Estimates, from a fitted model

# ML-estimated formation enthalpy per atom [eV/atom]
LaAl0.4Au4.6: -0.53
NdO2: -3.24
PbMoSe4: -0.38
GdRhO3: -2.45
Ba3Sb2: -1.19
Sn3In: -0.06
K6RuO12: -1.21
AuI3F6: -1.06